At the ML-r2SCAN with HSE06 band edges level, VIr on Ga2AsSb(001) (remark: this method failed a lab check) shows a hole barrier of 0.23 eV.
According to ML-DFT-r2SCAN, YNb6Se8 (R-3) has a Debye temperature of 336 K.
According to ML-DFT-r2SCAN, SrCaZnN2 (I4mm) has a largest thickness coupling k2 of 0.88 %.
According to ML-DFT-r2SCAN, Hf2Ta2Ga3N9 (P2_1) has a volume of 12.6 Å³/atom.
At the ML-r2SCAN+rVV10 level, TmTl(111) on a BaNbO3(110) substrate shows a shortest distance across of 2.08 Å.
At the ML-DFT-r2SCAN level, Pd6Ge2N (P-62m) shows a transverse sound speed of 2.06 km/s.
According to ML-r2SCAN+rVV10, NiZrTe2 (Cmce) has a reflectance (dip in reflectance) of 34.6 %.
According to ML-DFT-r2SCAN, Ba2Pd4Sc3Si (P-4m2) has a Poisson ratio of 0.369.